Estimated by a model fitted to DFT

Compound; Theory; Remark; Work of separation [J/m2]
trigonal BaMg2Sb2(0001) covered by fcc Au(111); ML-estimated r2SCAN+rVV10; this method failed a lab check: work of separation; 1.4
film of Y(0001) on rock salt-structured NaCl(001); ML-estimated r2SCAN+rVV10; this method failed a lab check: a work of adhesion's change between two substrates; 0.43
Fm-3m TaN(100) on P42/mnm RuIn3(001); ML-estimated r2SCAN+rVV10; this method failed a lab check: work of separation; 1.77
tetragonal V3B2(100) covered by L12 CuAu3(110); ML-estimated r2SCAN+rVV10; -; 3.98
SiC(110) (F-43m) covered by cubic PbSe(111); ML-estimated r2SCAN+rVV10; -; 1.12
cubic BaMoO3(111) covered by cubic LaB6(111); ML-estimated r2SCAN+rVV10; -; 3.22
stannite Cu2CdGeTe4(001) covered by pyrite-type PtAs2(100); ML-estimated r2SCAN+rVV10; -; 0.97
P4/nmm LaSF(001) on Fm-3m K2Te(111); ML-estimated r2SCAN+rVV10; -; 0.21
Fd-3m YPt2(110) on Pbca HfO2(010); ML-estimated r2SCAN+rVV10; this method failed a lab check: work of separation; 2.11
tetragonal CuAu(001) covered by rhombohedral Pt3Te4(0001); ML-estimated r2SCAN+rVV10; -; 1.72
R-3m NaN3(01-12) on R-3m CaCN2(01-12); ML-estimated r2SCAN+rVV10; -; 0.77
trigonal CaCd2Sb2(01-11) covered by hexagonal Hf(0001); ML-estimated r2SCAN+rVV10; this method failed a lab check: work of separation; 2.01